Machine-learning estimates, not calculations

At the ML-predicted HSE06 level, the oxygen–palladium complex (Oᵢ–Pd_{Si}) in silicon shows a binding energy of the complex (Fermi level at the conduction band minimum, > 0 is attractive) of 0.48 eV. According to ML-predicted HSE06, the carbon–phosphorus complex (Cᵢ–P_{Hf}) in m-hafnium oxide has a binding energy of the complex (Fermi level at the conduction band minimum, > 0 is attractive) of 0.26 eV. At the estimated HSE06 level, the fluorine–boron complex (Fᵢ–B_{Ge}) in germanium shows a binding energy of the complex ((B_{Ge}-Fᵢ) (q = 0) from B_{Ge} (q = -1) + Fᵢ (q = +1), > 0 is attractive) of 0.72 eV. At the surrogate HSE06 level, F on C's site next to Ga on C's site in 4H-SiC (space group P63mc) (remark: shallow levels aren't counted) shows an ε(0/1-) − E_v of 3.11 eV. According to surrogate HSE06, the sulfur–rhenium complex (S_{O}–Re_{Al}) in alpha-alumina (remark: shallow levels aren't counted) has an E_c − ε(2+/1+) of 5.09 eV. According to ML-estimated HSE06, the titanium–strontium complex (Ti_{In}–Sr_{In}) in cubic indium oxide has a binding energy of the complex ((Sr_{In}-Ti_{In}) (q = 0) from Sr_{In} (q = -1) + Ti_{In} (q = +1), > 0 is attractive) of 0.63 eV. At the estimated HSE06 level, the oxygen–aluminum complex (O_{N}–Al_{B}) in boron nitride (space group #216) shows a binding energy of the complex ((Al_{B}-O_{N}) (q = +1) from Al_{B} (q = 0) + O_{N} (q = +1), > 0 is attractive) of 0.45 eV. According to ML-predicted HSE06, the tantalum–nitrogen complex (Ta_{La}–N_{O}) in hexagonal lanthanum oxide (remark: shallow levels aren't counted) has an ε(5+/4+) − E_v of 1.46 eV. At the estimated HSE06 level, the lanthanum–arsenic complex (La_{Ga}–As_{Ga}) in gallium arsenide shows a binding energy of the complex (neutral pair from neutral constituents, > 0 is attractive) of 0.27 eV. According to ML-predicted r2SCAN, Cr migration by the interstitial mechanism in SnO (space group P4/nmm) (tetragonal, charge +3) has a migration barrier of 1.08 eV. According to ML-HSE06, the germanium–beryllium complex (Ge_{Zr}–Be_{Zr}) in monoclinic zirconia (space group #14) has a binding energy of the complex ((Be_{Zr}-Ge_{Zr}) (q = 0) from Be_{Zr} (q = 0) + Ge_{Zr} (q = 0), > 0 is attractive) of 0.79 eV. According to ML-estimated HSE06, the rhenium–fluorine complex (Re_{Ga}–F_{O}) in β-gallium oxide (remark: shallow levels aren't counted) has an ε(3+/2+) − E_v of 2.02 eV. According to ML-HSE06, the copper–bromine complex (Cuᵢ–Br_{N}) in gallium nitride has a binding energy of the complex ((Br_{N}-Cuᵢ) (q = +1) from Br_{N} (q = 0) + Cuᵢ (q = +1), > 0 is attractive) of 1.03 eV. According to ML-estimated HSE06, Na on Zr's site next to a vacancy of Zr in HfZrO4 (space group Pc) (an ordered alloy) has a binding energy of the complex ((Na_{Zr}-V_{Zr}) (q = -5) from Na_{Zr} (q = -3) + V_{Zr} (q = -2), > 0 is attractive) of 0.11 eV. At the ML-predicted r2SCAN level, tantalum diffusing interstitially in titanium dioxide (space group #136) (rutile, charge state +2) shows a migration barrier of 1.84 eV. According to surrogate HSE06, the oxygen–barium complex (Oᵢ–Ba_{Si}) in alpha-quartz silica (space group #154) has a binding energy of the complex ((Ba_{Si}-Oᵢ) (q = -4) from Ba_{Si} (q = -2) + Oᵢ (q = -2), > 0 is attractive) of -1.44 eV. According to surrogate HSE06, Mg on C's site next to Pt on C's site in C (space group Fd-3m) (remark: shallow levels aren't counted) has an ε(1-/2-) − E_v of 4.87 eV. At the ML-predicted HSE06 level, the hafnium–beryllium complex (Hf_{Ga}–Be_{Ga}) in gallium antimonide shows a binding energy of the complex (neutral pair from neutral constituents, > 0 is attractive) of 1.02 eV. According to surrogate r2SCAN, the gallium–vacancy pair moving on the titanium sublattice in titanium carbide (space group #225) (rock-salt) has a migration barrier of 5.14 eV. At the estimated HSE06 level, the nitrogen–lanthanum complex (N_{O}–La_{Sr}) in tetragonal strontium titanate (space group #140) shows a binding energy of the complex ((La_{Sr}-N_{O}) (q = +4) from La_{Sr} (q = +1) + N_{O} (q = +3), > 0 is attractive) of -0.13 eV. According to ML-HSE06, the chromium–boron complex (Crᵢ–B_{Si}) in sinoite (disilicon dinitride oxide) has a binding energy of the complex ((B_{Si}-Crᵢ) (q = +1) from B_{Si} (q = -1) + Crᵢ (q = +2), > 0 is attractive) of 2.88 eV. At the estimated HSE06 level, the fluorine–barium complex (Fᵢ–Ba_{Mg}) in magnesium oxide shows a binding energy of the complex ((Ba_{Mg}-Fᵢ) (q = -1) from Ba_{Mg} (q = 0) + Fᵢ (q = -1), > 0 is attractive) of 0.64 eV. At the ML-predicted r2SCAN level, Cr migration by the interstitial mechanism in LaAlO3 (space group R-3c) (rhombohedral, charge +1) shows a migration barrier of 1.81 eV. At the ML-estimated r2SCAN level, the molybdenum–vacancy pair moving on the germanium sublattice in germanium dioxide (space group #136) (rutile, charge state -2) shows a migration barrier of 3.27 eV.